Estimates, from a fitted model

# ML-estimated formation enthalpy [eV/atom]; ML-estimated atomic volume [Å³]; ML-estimated Young's modulus E [GPa]; ML-estimated T_m [kelvins]
AgClS2 | -0.26 23.1 21.2 510
SrErI5 | -1.7 42.6 19.4 937
Sn2Se3 | -0.44 26.1 36.7 931
Ba2TcF6 | -3.4 16.65 53 1236
BaBHO3 | -2.6 12.36 61 1153
Lu2Te3 (P-4m2) | -1.5 32.5 57 1773
Ti2Sb | -0.58 18.48 112 1961
AuP | -0.08 20.2 64 967
CsAl2CdCl9 | -1.9 29.6 15.9 587
Y2Au17 | -0.31 17.92 75 1355
Nb5.9Pt7.1 | -0.63 16.13 263 2091
V5As4 | -0.55 15.25 179 1704
Cd3Bi2(SCl4)2 | -1.0 25.4 33.1 776
VCN2 | -0.38 9.76 193 1554
HgPt3Br7Cl | -0.43 27.6 21.8 602
Er4Sb3 | -1.1 26.6 95 2189